ML estimates for materials that may not exist (not calculations)

1. rhombohedral ordered ZnSe0.75S0.25 (R3m, rhombohedral), Ga interstitial: an ML model of the study of a defect (r2SCAN, against HSE06's band edges) (remark: further charges may be stable) defect's formation energy in mid-gap, under the growth that favours it 2.52 eV